Approximate values from a learned model for real and hypothetical materials (not calculations)

a crystalline Nb3ZrN4 gate on a-ZrO2 was studied in ML-r2SCAN (remark: a learned potential made the glass; this method failed a lab check), where its effective work function of the metal on the dielectric equals 3.6 eV.
a largely disordered CdZr gate on a-ZrO2, interfacial oxygen 7 nm⁻² was studied in ML-r2SCAN (remark: a learned potential made the glass; this method failed a lab check), where its effective work function of the metal on the dielectric equals 3.6 eV.
a Be3Zn gate on a-ZrO2 was studied in ML-r2SCAN (remark: a learned potential made the glass; this method failed a lab check), where its effective work function of the metal on the dielectric equals 3.7 eV.
a Fe3Al gate on a-HfSiO4 was studied in ML-r2SCAN (remark: a learned potential made the glass; this method failed a lab check), where its effective work function of the metal on the dielectric equals 4.2 eV.
a crystalline HfRu gate on a-ZrO2 was studied in ML-r2SCAN (remark: a learned potential made the glass; this method failed a lab check), where its effective work function of the metal on the dielectric equals 3.7 eV.
Within ML-r2SCAN, a crystalline Zr3TaN4 gate on a-ZrO2 (remark: a learned potential made the glass; this method failed a lab check) is found to have an effective work function of the metal on the dielectric of 3.7 eV.
Within ML-r2SCAN, a Pd3Sr gate on a-HfO2, interfacial oxygen 7 nm⁻² (remark: a learned potential made the glass; this method failed a lab check) is found to have an effective work function of the metal on the dielectric of 5.0 eV.
Within ML-r2SCAN, crystalline Ru3Hf on amorphous HfSiO4 (remark: a learned potential made the glass; this method failed a lab check) is found to have an effective work function of the metal on the dielectric of 4.4 eV.
Within ML-r2SCAN, a Cr3Mo gate on a-SiO2 (remark: a learned potential made the glass; this method failed a lab check) is found to have an effective work function of the metal on the dielectric of 4.0 eV.
a RhW gate on a-HfO2 was studied in ML-r2SCAN (remark: a learned potential made the glass; this method failed a lab check), where its effective work function of the metal on the dielectric equals 4.2 eV.
Within ML-r2SCAN, AuBa on amorphous Al2O3 with 7 O/nm² between them (remark: a learned potential made the glass; this method failed a lab check) is found to have an effective work function of the metal on the dielectric of 3.8 eV.
Within ML-r2SCAN, Al3Tc on amorphous Al2O3 (remark: a learned potential made the glass; this method failed a lab check) is found to have an effective work function of the metal on the dielectric of 3.7 eV.